Values estimated by a neural network for materials that may not exist:

ML-r²SCAN+rVV10 predicts that a film of monoclinic Gd₃BiO₃ (100) on cubic GaSb (100) has a shortest interatomic distance across the interface of 2.04 Å.

ML-r2SCAN meta-GGA predicts that Ag₂BeAlF₇ (Imma, orthorhombic) has a cell volume per atom of 11.9 Å³/atom.

ML-r2SCAN meta-GGA predicts that Pb2La2O7 (Fd-3m) has a density of 8.08 g/cm3.

ML-r2SCAN meta-GGA predicts that LaZn₃Sb₃ (P6₃/mmc, hexagonal) has a r²SCAN energy gap without spin-orbit interaction of 0.10 eV.

ML-HSE06 + spin-orbit coupling gives the Al₀.₂₅Ga₀.₇₅N/In₀.₁₂₅Ga₀.₈₇₅N heterojunction, coherently strained to (101̄0)-oriented In₀.₁₂₅Ga₀.₈₇₅N an estimated energy gap of the second layer of 2.71 eV.

ML-r2SCAN meta-GGA gives CuMg₂InS₄ (P2/c, monoclinic) a T_D of 378 K.

ML-r2SCAN meta-GGA predicts that Mn₂Co₂Ni₂InMg (P4̄m2, tetragonal) has an absorptive part ε_2 of the complex permittivity for 633 nm light of 20.9.

ML-r²SCAN+rVV10 predicts that Mn2PdTe4 (Fd-3m) has an interband imaginary permittivity ε″ at 1.25 eV of 16.6.

ML-r²SCAN+rVV10 shifted to the HSE06 gap predicts that ScInS₂ (R3m, rhombohedral) has a n at 589 nm of 3.64.

ML-r2SCAN meta-GGA gives Ba5PtAu2O (Cmc21) a bare conduction-electron plasma energy E_p of 1.56 eV.

ML-r²SCAN shifted to the HSE06 gap gives AcLa₂Gd₃O₉ (P2₁/c, monoclinic) an energy at which direct absorption first reaches 1 per micrometre of 5.49 eV.

ML-r²SCAN shifted to the HSE06 gap gives KSnIO₆ (P6₃22, hexagonal) an energy at which direct absorption first reaches 1 per micrometre of 4.93 eV.